Machine-learning estimates, not calculations

| crystal | system | functional | result |
|---|---|---|---|
| Y2O3 | mobile interstitial S, q = 0, bixbyite | surrogate r2SCAN | migration barrier 1.27 eV |
| diamond | diffusing Ag interstitials, q = +2 | ML-estimated r2SCAN | diffusion barrier 2.04 eV |
| bixbyite In2O3 | +2 state of the interstitial Ge atom | ML-estimated r2SCAN | diffusion barrier 1.39 eV |
| silicon | W interstitial in charge state 0 | ML-predicted r2SCAN | long-range migration barrier 1.91 eV |